Estimates, from a fitted model

Columns: ML-estimated melting point [K]; ML-estimated shear modulus G [GPa]
Hg3 Sn1: 380 5.5
Cl7 Tl3: 484 6.2
Be3 Ce1 Si1: 1749 75
Rh13 Sc57: 1430 29.0
BrCl3: 201 4.41
cubic F8 Li6 Mn1 [Fm-3m]: 1008 36.8
Cs3LaF6: 1155 10.2
Dy3P2: 2306 41.9
Br1 H4 Hf5 O3 P1 Sn1: 1618 56
PtW: 2613 173
Al4 Pd1: 1097 51
Ce1 Cu1 S3 Y1: 1605 34.2
lutetium(III) bromide: 1227 9.2
orthorhombic selenium tetrafluoride [P212121]: 254 7.1
Nb2 Yb1: 1627 29.1